Surrogate-model predictions

Crystal	Functional	Remark	Work of separation [J/m²]
TiC(110)–Sc(0001) interface	ML-estimated r2SCAN+rVV10	this method has passed no lab check, and failed one on pairs that react	4.7
Co2AlSi2(01-11)/ScPt3(111) interface	ML-estimated r2SCAN+rVV10	-	3.5
Co2MnGe(111)/TiSe(10-10) interface	ML-estimated r2SCAN+rVV10	-	2.8
InSe(0001) [P-6m2]/RuSi(110) interface	ML-estimated r2SCAN+rVV10	-	0.5
Ni(001) on Ta2B(101) (CuAl2 structure)	ML-estimated r2SCAN+rVV10	this method has passed no lab check, and failed one on pairs that react	5
CoAl(110)/CaI2(0001) interface	ML-estimated r2SCAN+rVV10	this method failed a lab check: work of separation	0.2
Fddd RuGa2(111) on Cmcm DyCl3(001)	ML-estimated r2SCAN+rVV10	-	0.5
Re(0001)/La2SiO5(010) interface	ML-estimated r2SCAN+rVV10	this method failed a lab check: work of separation	1